Learned estimates of DFT results (not first-principles results):

compound, symmetry, method, remark, result
triclinic CdTlKF₄, P1, ML-r2SCAN, without LO-TO splitting, highest-frequency Γ mode without LO–TO splitting 403 cm-1
tetragonal Mn₂SrP₂, I4/mmm, ML-PBEsol, -, shear modulus 41 GPa
amorphous Mo oxynitride with 87% N, -, ML-r2SCAN, a learned potential made the glass, low-frequency dielectric constant 21
"Si/Si₀.₈₁₂₅Ge₀.₁₈₇₅ heterostructure, coherently strained to (001)-oriented Si₀.₅₉Ge₀.₄₁", -, ML-HSE06 with spin–orbit coupling, this method failed a lab check, valence band discontinuity ΔEv (positive if higher in Si) -0.1 eV